Compound; Space group; Functional; Predicted Eg [eV]
tetragonal Cu2Sn2Y; P4/nmm; ML-DFT-r2SCAN; 0.0
CuVO(PO4); C2/c; ML-r2SCAN+U; 0.4
hexagonal N4ScY5; P63/mmc; ML-DFT-PBEsol; 0.0
trigonal O28Ru9Sr17; P-3; ML-DFT-r2SCAN; 0.0